Surrogate-model predictions

{"formula": "monoclinic ZrO2", "case": "potassium in an interstitial position neighboring an yttrium atom occupying a zirconium lattice site", "xc": "surrogate hybrid DFT (HSE06)", "remark": "shallow levels aren't counted", "(+/0) thermodynamic transition level above the valence band edge [eV]": 0.35}
{"formula": "WS2", "sg": "P63/mmc", "case": "Hf migration by the interstitial mechanism, bulk 2H, charge +4", "xc": "ML-predicted DFT (r2SCAN)", "migration barrier [eV]": 1.37}
{"formula": "cuprite Cu2O", "case": "titanium interstitial migration, 4+ charge state", "xc": "ML-DFT (r2SCAN)", "migration barrier [eV]": 0.88}
{"formula": "GaN", "case": "sodium atom occupying a gallium lattice site neighboring an arsenic atom occupying a nitrogen lattice site", "xc": "ML-estimated hybrid DFT (HSE06)", "E_bind (neutral defects, positive means attraction) [eV]": 1.5}